All results below come from a machine-learned surrogate that estimates what the named method would give; none is a calculation or measurement. Some random noise has been added.

System: Se at a substitutional site next to an interstitial vanadium atom in silicon-I; functional: estimated HSE06; binding energy (positive if they attract) (between neutral defects): about 0.68 eV.
Note that the estimated r²SCAN interfacial dopant segregation energy for PdSi on SiGe(110) with Sn at a site normally held by Si at the interface (remark: an idealized interface) is -0.4 eV.
For a single O interstitial in the interfacial region of ZrGe2 (C49)/Ge(111) (remark: an idealized interface), the estimated r²SCAN bulk-to-interface transfer energy (dopant energy at the best interface site minus that in the semiconductor) is -3.59 eV.
Estimated segregation energy per dopant atom for an extra Ta atom between lattice sites at the SiGe(110) face beneath a layer of NiSi (MnP type) (remark: an idealized interface) (estimated r²SCAN): -2.3 eV.
This section concerns rutile-type RuO2(101) coated with Ag(111), with Cl at 3.1 atoms per nm² at the boundary (remark: this method has passed no lab check, and failed one on pairs that react), whose work of separation (relaxed separated slabs minus the joined interface, per unit area, with the impurity on its preferred side) in estimated r²SCAN+rVV10 is 0.9 J m⁻².
The value we adopt for the estimated r²SCAN separation energy per unit area (after relaxation, impurity kept on the side that minimizes the energy) of CoAl(110) in contact with Al-terminated aluminium diboride-type AlB2(0001) across an interface containing N at 3.5 atoms per nm² (remark: not checked against measurements) is 2.3 J m⁻².
